1. Co₄Y₂BaO₁₂(11-20) slab (R-3c), from the bulk band edges: ML-r2SCAN+U ionisation energy 5.94 eV